Task: estimate the ML-r²SCAN+U result for CoNbAsO6 [P-31c, trigonal].
Answer: volume scaling exponent of the magnetic moment 0.02

Task: estimate the ML-r²SCAN+U result for Cu3Al2W2O12 [P-1, triclinic].
Answer: volume scaling exponent of the magnetic moment 0.14

Q: What does ML-DFT (r2SCAN) give for Y5Ga3Ni2W20 [P4/mmm]?
A: The volume scaling exponent of the magnetic moment is 4.46.

Q: What does ML-r²SCAN+U give for Al3FeO8 [Cc, monoclinic]?
A: The volume scaling exponent of the magnetic moment is 0.43.